Machine-learning estimates, not calculations

cubic CsPbBr3 (110) with a zinc-blende ZnTe (110) overlayer by ML-estimated r2SCAN+rVV10 → work per unit area to separate the interface into two free surfaces 0.31 J/m^2
hexagonal MgTe (10-10) with a hexagonal SrPd5 (11-21) overlayer by ML-estimated r2SCAN+rVV10 (remark: this method failed a lab check: work of separation) → work per unit area to separate the interface into two free surfaces 1.48 J/m^2